{"compound": "a-Te41Se35Si24", "method": "an ML model of a learned potential", "density ρ [g cm⁻³]": 4.03}
{"compound": "amorphous Ge33Sb15Si52", "method": "an ML model of a learned potential", "density ρ [g cm⁻³]": 4.42}
{"compound": "a-Se67Ge33", "method": "an ML model of a learned potential", "density ρ [g cm⁻³]": 3.93}
{"compound": "amorphous As59Si6S27Se8", "method": "an ML model of a learned potential", "density ρ [g cm⁻³]": 3.59}
{"compound": "a-Se86Si14", "method": "an ML model of a learned potential", "density ρ [g cm⁻³]": 3.67}
{"compound": "a-Se55Ge30As15", "method": "an ML model of a learned potential", "density ρ [g cm⁻³]": 4.30}
{"compound": "amorphous Si76Al24 oxide", "method": "an ML model of a learned potential", "density ρ [g cm⁻³]": 2.28}
{"compound": "amorphous Si65Al35 oxynitride with 7% N", "method": "an ML model of a learned potential", "density ρ [g cm⁻³]": 2.44}